TiAs2 (P6222), As vacancy migration, path: the easiest | ML-r2SCAN on a learned potential's paths | migration barrier: 0.47 eV
Fm-3m Pd(111) on Fm-3m MgO(100) | ML-r2SCAN+rVV10 (remark: this method failed a lab check) | interface separation energy: 1.03 J m-2